Properties predicted by machine learning for known or invented materials (not first-principles results).

With ML-DFT (r2SCAN), we obtain for orthorhombic AlF7MgNa2 [Imma] a hole mass of 9.5 m_e.

Calculations on hexagonal KTaTe2 [P6_3/mmc] with ML-r2SCAN+rVV10 yield a hole mass of 0.83 m_e.

With ML-r2SCAN+rVV10, we obtain for orthorhombic Ho2SrTe4 [Pnma] a hole mass of 0.51 m_e.

Calculations on K6Ra2YThSb2O8 [Fm-3m] with ML-DFT (r2SCAN) yield a hole mass of 0.97 m_e.

Calculations on hexagonal O4RaSr3 [P-62c] with ML-DFT (r2SCAN) yield a hole mass of 1.92 m_e.

With ML-DFT (r2SCAN), we obtain for monoclinic CuO7P2Pd [C2] a hole mass of 8.1 m_e.

Calculations on monoclinic H5KO8P2 [C2/c] with ML-DFT (r2SCAN) yield a hole mass of 17.2 m_e.

Calculations on Rb2Ba2(CO3)3 [I213] with ML-DFT (r2SCAN) yield a hole mass of 11.3 m_e.